Machine-learned estimates follow: all values approximate what the named method would give, and none is a calculation or measurement. Some random noise has been added.

Our ML-predicted r2SCAN estimate of the segregation energy (energy change on moving the dopant from inside the semiconductor to its most stable interface site) for an interstitial S atom at the interface that Si(001) forms with Ta2Si (CuAl2 type) (remark: an idealized interface) is -2.70 eV.
The value we adopt for the ML-predicted r2SCAN segregation energy per atom (most stable interface position minus a position inside the semiconductor) of V5Si3 on SiGe(001) with In on the Si sublattice at the interface (remark: an idealized interface) is -0.4 eV.
Density functional theory with ML-predicted r2SCAN puts the bulk-to-interface segregation energy for an extra Al atom between lattice sites at the buried interface of V3Ge-covered Si(111) (remark: an idealized interface) at -2.62 eV.
The ML-predicted r2SCAN dopant segregation energy for Zr at an interstitial site at the interface that Si(110) forms with PtTe2 (remark: an idealized interface) is -2.8 eV.
The ML-predicted r2SCAN prediction for the dopant segregation energy of the Mo interstitial at the Si(110) face beneath a layer of Ni2Ge (Co2Si type) (remark: an idealized interface) is -1.8 eV.
The short answer is that the ML-predicted r2SCAN dopant segregation energy (positive if the dopant prefers the semiconductor interior to every interface site) for S on a host lattice site located at the Si(001)/La5Si3 boundary (remark: an idealized interface) is -4.6 eV.
Entry for an extra Ta atom between lattice sites placed at the amorphous TiO2-on-Si(001) interface (remark: an idealized interface; a learned potential made the glass): ML-predicted r2SCAN segregation energy (negative when the best interface site is more stable than a site inside the semiconductor) = -0.6 eV.
Applied to the Co interstitial at the interface of Si(110) with an overlayer of ScIr (relaxed from COD 1537629) (remark: an idealized interface), ML-predicted r2SCAN gives the bulk-to-interface transfer energy (dopant energy at the best interface site minus that in the semiconductor) as -1.6 eV.
Note on one vanadium atom in an interstitial position in the interfacial region of Mo3Ga/Si(111) (remark: an idealized interface): best-site segregation energy with ML-predicted r2SCAN is about -2.4 eV.
Applied to the amorphous Mg0.8Al0.2O1.1/Si(001) heterointerface hosting a single W interstitial (remark: an idealized interface; a learned potential made the glass), ML-predicted r2SCAN gives the energy of segregation (dopant at the optimal interface site minus dopant in the semiconductor) as 0.3 eV.
For Sc at an interstitial site at the junction of Er5Si3 and Ge(001) (remark: an idealized interface), ML-predicted r2SCAN gives the segregation energy (minimum dopant energy over interface sites minus its energy within the semiconductor) as -2.71 eV.
The ML-predicted r2SCAN functional places the segregation energy (best interface site versus semiconductor bulk, negative values favour pile-up) for substitutional As at the Y2In/Si(111) interface (remark: an idealized interface) at -1.9 eV.
Method: ML-predicted r2SCAN; property: energy of segregation (dopant at the optimal interface site minus dopant in the semiconductor); structure: Mg occupying one Ge site placed at the Pt2Sn3 (relaxed from COD 1522860)-on-Ge(110) interface (remark: an idealized interface); value: about -1.8 eV.
Property: segregation energy (dopant energy at the best interface site minus that inside the semiconductor); system: one N atom in an interstitial position at the interface that Si(001) forms with TiN (rock salt) (remark: an idealized interface); ML-predicted r2SCAN value: -2.5 eV.
